Machine-learned estimates follow: all values approximate what the named method would give, and none is a calculation or measurement. Some random noise has been added.

With exchange and correlation described by ML-r2SCAN meta-GGA, the relaxed interfacial work of separation for Ta-terminated tungsten carbide-structured TaN (10$\bar{1}$2) covered first with 9.4 atoms of nitrogen per square nanometre and then with W (110) (remark: not checked against measurements) is 3.54 J/m^2.
Using ML-r2SCAN+rVV10, we find that the work of adhesion (energy per area to part the interface into relaxed surfaces, leaving the impurity where the energy is lower) for Tl (0001) on PtCoO$_{2}$ (11$\bar{2}$0) with 9.2 atoms/nm² of sulfur where the two meet (remark: this method has passed no lab check, and failed one on pairs that react) is 0.8 J/m^2.
Using ML-r2SCAN meta-GGA, we find that the impurity-modified work of separation for the Ta (110)/ZrO2-terminated BaZrO$_{3}$ (001) boundary decorated with 1/4 ML of sulfur (remark: not checked against measurements) is 0.6 J/m^2.
Estimated work of separation (relaxed, with the impurity staying on whichever surface gives the lower energy) for the Ir (001)-on-baddeleyite-structured ZrO$_{2}$ ($\bar{1}$11) interface carrying oxygen at 6.8 atoms per nm² (remark: not checked against measurements) (ML-r2SCAN meta-GGA): 0.7 J/m^2.
For the Ru (0001)/MoN (10$\bar{1}$0) interface after the addition of 4.1 atoms/nm² of nitrogen (remark: this method has passed no lab check, and failed one on pairs that react), we find the ML-r2SCAN+rVV10 separation energy per unit area (after relaxation, impurity kept on the side that minimizes the energy) to be 1.89 J/m^2.
For the interface between Sb (0001) and TiSi (210) containing sulfur at 1.11 monolayer coverage (remark: this method has passed no lab check, and failed one on pairs that react), the relaxed work of adhesion at the ML-r2SCAN+rVV10 level of theory is 0.4 J/m^2.
With exchange and correlation described by ML-r2SCAN+rVV10, the interfacial work of separation (both surfaces relaxed, impurity retained by the one that binds it more strongly) for LiTaO$_{3}$ (11$\bar{2}$0) coated with Ni (001), with 4.9 nitrogen atoms per square nanometre at the boundary (remark: this method failed a lab check: a work of adhesion's change between two substrates) is about 1.36 J/m^2.
